Neural-network predictions for possibly hypothetical materials (not simulated directly)

crystal  theory  interfacial energy [J m-2]
Co2Si on InAlAs2(110)  ML-DFT (r2SCAN)  1.54
CaBi₂/silicon(111) interface, with interfacial P  ML-DFT (r2SCAN)  0.05
Ti₃Rh₅/β-Ga₂O₃(100) interface  ML-DFT (r2SCAN)  -0.42
YB12 on InP(001)  ML-DFT (r2SCAN)  1.40
MgPd on CdSe(0001)  ML-DFT (r2SCAN)  0.11
Gd on GaN(0001)  ML-DFT (r2SCAN)  -3.00
tungsten/F-terminated diamond(111) interface  ML-DFT (r2SCAN)  -1.88
PdGa/indium arsenide (110) interface  ML-DFT (r2SCAN)  0.83
vanadium nitride/gallium phosphide (110) interface  ML-DFT (r2SCAN)  1.11
NbNi₃/CdZnTe₂(001) interface  ML-DFT (r2SCAN)  1.10
ZrPd₃/InGaP₂(001) interface  ML-DFT (r2SCAN)  0.83
niobium monoxide/diamond(100) interface  ML-DFT (r2SCAN)  2.84
yttrium diboride/zinc sulfide (001) interface  ML-DFT (r2SCAN)  -0.28
cobalt distannide/Ga₂AsP(110) interface  ML-DFT (r2SCAN)  0.78
lanthanum hexaboride/Ga₂AsSb(001) interface  ML-DFT (r2SCAN)  1.01
CuGa₂/aluminum nitride (101̄0) interface  ML-DFT (r2SCAN)  1.69
Sc5Si3 on diamond(001)  ML-DFT (r2SCAN)  3.29
titanium hydride/indium phosphide (100) interface  ML-DFT (r2SCAN)  0.57
dicobalt silicide/silicon(111) interface, with interfacial Sb  ML-DFT (r2SCAN)  0.49
palladium diarsenide/InGaAs₂(001) interface  ML-DFT (r2SCAN)  0.91
titanium monoselenide/aluminum phosphide (001) interface  ML-DFT (r2SCAN)  0.90
PtZn/6H-SiC(0001) interface  ML-DFT (r2SCAN)  1.22
ScCu/AlGaSb₂(110) interface  ML-DFT (r2SCAN)  -0.42
TaRu on AlSb(001)  ML-DFT (r2SCAN)  0.31
scandium phosphide/gallium nitride (0001̄) interface  ML-DFT (r2SCAN)  0.87
LaCu₂/silicon(100) interface, with interfacial Pd  ML-DFT (r2SCAN)  -0.62
Ta₃B₄/aluminum nitride (0001) interface  ML-DFT (r2SCAN)  2.70
TaNi₃/gallium antimonide (110) interface  ML-DFT (r2SCAN)  0.85
ErBi on GaP(001)  ML-DFT (r2SCAN)  0.23
Cr₃Ge/6H-SiC(0001) interface  ML-DFT (r2SCAN)  2.49
Gd3Si5 on AlP(001)  ML-DFT (r2SCAN)  0.27
ScRh3 on GaSb(001)  ML-DFT (r2SCAN)  -0.05